Estimates for ideal, clean interfaces

Compound & Theory & Remark & W$_{sep}$ [J/m²] \\
\hline
YGa$_2$ (10$\bar{1}$1) grown on ThCl$_4$ (101) & ML-predicted r2SCAN+rVV10 & this method failed a lab check: work of separation & 0.56 \\
Pm-3m PdCu3(110) on I4/mcm Ba3SiO5(110) & ML-predicted r2SCAN+rVV10 & this method failed a lab check: work of separation & 1.31 \\